Estimates, from a fitted model

For each compound: ML-estimated static dielectric constant ε(0); ML-estimated highest phonon frequency [cm⁻¹]
Co3PNO7 | 7.4, 1500
TbCrTe3 | 19, 220
KRbS2 | 6.3, 430
Y2P3H3S9 | 9, 1500
Ba9P7O21 | 10, 1000
Eu2As3Cl8F11 | 5.4, 660
Nb1.2O15Sr5Ta2.8 | 34, 910
Tb2PtO5 | 15, 690
rhodium(III) bromide | 6.4, 250
Ge4H2O3 | 7.2, 1900
Na0.1872Li2.9328PO4 | 6.3, 1100
Ni0.8Mg0.2O | 11, 510
CoGeO2 | 12, 710
Be0.7Mg0.3O | 8, 890
NaO12Sb4Tb | 13, 840
Ba2Mg0.95Ni0.05WO6 | 18, 820
Ge3(BO3)4 | 5.3, 1300
NaLiTiO3 | 16, 780
Na2MoGe2O7 (No. 2) | 9, 890
Zn0.14Mg0.86O | 11, 590
Sr5Nb3SbO15 | 32, 880
BaZrTe3 | 32, 210
NNb2O11Sc3Tb2 | 23, 870
iron trihydride | 19, 1800